A fitted model's guesses:

According to ML-HSE06 + SOC, the interface of In0.875Al0.125As0.0625P0.9375 with GaAs1−xPx (x = 0.0625) on a (110) Ge substrate (remark: this method failed a lab check) has a valence band discontinuity ΔEv (positive if higher in In0.875Al0.125As0.0625P0.9375) of -0.26 eV.
According to ML-HSE06 + SOC, the interface of Hg0.5Cd0.5S0.8125Te0.1875 with InAs on a (001) GaSb substrate (remark: this method failed a lab check) has a valence band discontinuity ΔEv (positive if higher in Hg0.5Cd0.5S0.8125Te0.1875) of -0.44 eV.
According to ML-HSE06 + SOC, the interface of HgxCd1−xS (x = 0.625) with In0.625Ga0.375As0.75Sb0.25 on a (001) GaP substrate (remark: this method failed a lab check) has a valence band discontinuity ΔEv (positive if higher in Hg0.625Cd0.375S) of -1.30 eV.
According to ML-HSE06 + SOC, InAs0.75P0.25/In0.375Al0.625As0.6875Sb0.3125 on In0.75Al0.25As(001) (remark: this method failed a lab check) has a valence band discontinuity ΔEv (positive if higher in InAs0.75P0.25) of -0.09 eV.
At the ML-HSE06 + SOC level, Al0.375Ga0.625P/Al0.75Ga0.25As0.0625P0.9375 on GaAs0.5625P0.4375(110) (remark: this method failed a lab check) shows a valence band discontinuity ΔEv (positive if higher in Al0.375Ga0.625P) of 0.20 eV.
At the ML-HSE06 + SOC level, the interface of GaAs1−xPx (x = 0.1875) with GaAs1−xSbx (x = 0.125) on a (110) InP substrate (remark: this method failed a lab check) shows a valence band discontinuity ΔEv (positive if higher in GaAs0.8125P0.1875) of -0.14 eV.
According to ML-HSE06 + SOC, the interface of Cd0.9375Mg0.0625S0.875Se0.125 with Zn0.1875Cd0.8125S0.375Se0.625 on a (001) ZnS0.125Te0.875 substrate (remark: this method failed a lab check) has a valence band discontinuity ΔEv (positive if higher in Cd0.9375Mg0.0625S0.875Se0.125) of -0.29 eV.
According to ML-HSE06 + SOC, Mg0.25Zn0.75O/Mg0.125Zn0.875O on GaN(0001) (remark: this method failed a lab check) has a valence band discontinuity ΔEv (positive if higher in Mg0.25Zn0.75O) of -0.11 eV.
At the ML-HSE06 + SOC level, the interface of InxAl1−xAs (x = 0.3125) with InAs1−xPx (x = 0.5625) on a (001) GaAs substrate (remark: this method failed a lab check) shows a valence band discontinuity ΔEv (positive if higher in In0.3125Al0.6875As) of -0.24 eV.
At the ML-HSE06 + SOC level, the interface of ZnSe1−xTex (x = 0.125) with AlxGa1−xAs (x = 0.3125) on a (001) Al0.25Ga0.75As substrate (remark: this method failed a lab check) shows a valence band discontinuity ΔEv (positive if higher in ZnSe0.875Te0.125) of -0.49 eV.
At the ML-HSE06 + SOC level, the interface of InxGa1−xAs (x = 0.6875) with In0.25Ga0.75As0.375P0.625 on a (001) InP substrate (remark: this method failed a lab check) shows a valence band discontinuity ΔEv (positive if higher in In0.6875Ga0.3125As) of 0.09 eV.
According to ML-HSE06 + SOC, In0.125Ga0.875As0.4375Sb0.5625/AlAs0.375Sb0.625 on Ge(110) (remark: this method failed a lab check) has a valence band discontinuity ΔEv (positive if higher in In0.125Ga0.875As0.4375Sb0.5625) of 0.43 eV.